# Surrogate-model predictions for materials that may not exist

Formula & Symmetry & Method & Result \\
\hline
NaEuP$_{4}$O$_{12}$ & C2/c, No. 15 & ML-r²SCAN shifted to the HSE06 gap & direct absorption edge (α = 10 μm⁻¹) 4.76 eV \\
BaAg$_{2}$ & P6/mmm, No. 191 & ML-DFT (r2SCAN) & longitudinal sound velocity v$_{L}$ 2.98 km/s \\
ZrSc$_{2}$Ni$_{4}$AgPt & P6$_{3}$/mmc, No. 194 & ML-DFT (r2SCAN) & R(650 nm) 57.3 % \\
K$_{2}$AgCaBr$_{5}$ & Cmc2$_{1}$, No. 36 & ML-hybrid DFT (HSE06) & estimated minimum direct band gap 4.10 eV \\